Estimated by a model fitted to DFT

* Immm V₃B₄(001) grown on Pnma FeB(001): estimated r2SCAN+rVV10 W_sep 4.5 J/m²
* Pm3̄m TaIr₃(111) grown on Cmcm ZrSi(001): estimated r2SCAN+rVV10 W_sep 4.4 J/m²